Ba₄U₂FeCoO₁₂ in Fm3̄m, pair of Co_U and U_Co antisite defects, charge: 0 by ML-r2SCAN+U => ΔE for site exchange of a nearby atom pair 2.23 eV
Cs₃Ba₂NpS₆ in C2/m, pair of Ba_Np and Np_Ba antisite defects, charge: 0 by ML-r2SCAN+rVV10 => ΔE for site exchange of a nearby atom pair 1.84 eV
CaBe(CO₃)₂ in C222₁, pair of Be_Ca and Ca_Be antisite defects, charge: 0 by ML-DFT-r2SCAN => ΔE for site exchange of a nearby atom pair 3.10 eV
AlMo4S8 in F-43m, Al and Mo on each other's sites, charge: 0 by ML-DFT-r2SCAN => ΔE for site exchange of a nearby atom pair 2.97 eV
Fe₈Co₂Si in R3̄m, pair of Si_Co and Co_Si antisite defects, charge: 0 by ML-DFT-r2SCAN => ΔE for site exchange of a nearby atom pair 0.13 eV
AcPdH₃ in Pm3̄m, pair of H_Pd and Pd_H antisite defects, charge: 0 by ML-DFT-r2SCAN => ΔE for site exchange of a nearby atom pair 1.76 eV
Sr₄GaSn₂Pt₂ in Pnma, pair of Sn_Pt and Pt_Sn antisite defects, charge: 0 by ML-DFT-r2SCAN => ΔE for site exchange of a nearby atom pair 1.21 eV
Ti₃RhC in Pm3̄m, pair of Rh_Ti and Ti_Rh antisite defects, charge: 0 by ML-DFT-r2SCAN => ΔE for site exchange of a nearby atom pair 2.29 eV
InGaAs₂ in P6₃cm, pair of Ga_In and In_Ga antisite defects, charge: 0 by ML-r2SCAN+rVV10 => ΔE for site exchange of a nearby atom pair -0.10 eV
AlGaSb₂ in P6₃mc, pair of Ga_Sb and Sb_Ga antisite defects, charge: 0 by ML-r2SCAN+rVV10 => ΔE for site exchange of a nearby atom pair 1.31 eV
YFe₂B₆ in Immm, pair of B_Fe and Fe_B antisite defects, charge: 0 by ML-DFT-r2SCAN => ΔE for site exchange of a nearby atom pair 3.92 eV
Ti₂CoZn in P4/mmm, pair of Co_Zn and Zn_Co antisite defects, charge: 0 by ML-DFT-r2SCAN => ΔE for site exchange of a nearby atom pair 0.19 eV